Surrogate-model predictions

{"compound": "monoclinic ZrO2", "system": "H interstitial adjacent to one P atom in place of a host O atom", "method": "ML-predicted HSE06", "remark": "shallow levels aren't counted", "+6/+4 thermodynamic level below the CBM [eV]": 3.22}